Learned estimates of DFT results (not calculations)

Calculations on a-Ta$_{70}$C$_{30}$ (ρ = 2.529 g/cm³) with ML-r2SCAN+rVV10 (remark: a learned potential made the glass) yield a formation energy per atom of 0.0 eV/atom.

With ML-DFT (r2SCAN), we obtain for the (1110) surface of tetragonal Sr$_{2}$Co(AsO$_{4}$)$_{2}$ in I$\bar{4}$m2, no. 119 (from the bulk band edges) a valence band maximum below the vacuum level of 6.1 eV.